The (115) face of NaCdCaSiO4F (#69) was studied in ML-r²SCAN, where its ionization potential (IP) equals 5.71 eV.
Within ML-r²SCAN, the (10-13) face of Cs2Ge4O7 (#164) is found to have an ionization potential (IP) of 4.31 eV.
Within ML-r2SCAN+rVV10, the (001) face of Ca2SiMo6Se10 (#2) is found to have an ionization potential (IP) of 4.75 eV.
The (110) face of AuPAl (#15) was studied in ML-r2SCAN+rVV10, where its ionization potential (IP) equals 5.28 eV.
Within ML-r2SCAN+rVV10, the (110) face of NaNO3 (#11) is found to have an ionization potential (IP) of 6.78 eV.
Within ML-r²SCAN, the (001) surface of Rb2TaNiSe4 (Fddd) is found to have an ionization potential (IP) of 3.84 eV.
The (110) face of trirutile-type NiTa2O6 was studied in ML-r²SCAN, where its ionization potential (IP) equals 7.18 eV.
Within ML-r²SCAN, the (01-12) face of MgPdF6 (#148) is found to have an ionization potential (IP) of 9.56 eV.